Crystal; Symmetry; Functional; Remark; Result
arsenic-antimony-tellurium glass (18 at.% As, 20 at.% Sb and 62 at.% Te); -; ML-HSE06; a learned potential made the glass; estimated band gap excluding tail states 1.19 eV
AlAs0.0625Sb0.9375/Hg0.375Mg0.625Se0.8125Te0.1875 on InAs(001); -; ML-HSE06 with spin–orbit coupling; this method failed a lab check; hole barrier from AlAs0.0625Sb0.9375 into Hg0.375Mg0.625Se0.8125Te0.1875 1.02 eV
Ru2B3 on β-Ga2O3(001); -; ML-r²SCAN with HSE06 band edges; this method failed a lab check; Schottky barrier height for electrons 0.42 eV
RbIn5S8; C2/m; ML-r²SCAN+rVV10; -; estimated energy gap 1.85 eV
Si25.9B15.2O27.1N31.8 glass; -; ML-r²SCAN+rVV10; a learned potential made the glass; Young's modulus 132 GPa
(Hf0.52Zr0.36Ge0.12)O2 glass; -; ML-r²SCAN+rVV10; a learned potential made the glass; Young's modulus 136 GPa
GaP0.25Sb0.75/In0.875Al0.125As0.5P0.5 on InP(001); -; ML-HSE06 with spin–orbit coupling; this method failed a lab check; electron barrier from GaP0.25Sb0.75 into In0.875Al0.125As0.5P0.5 -0.49 eV
BaSr3Al5InO13; P2_1, #4; ML-r2SCAN; -; static dielectric constant ε_0 10.2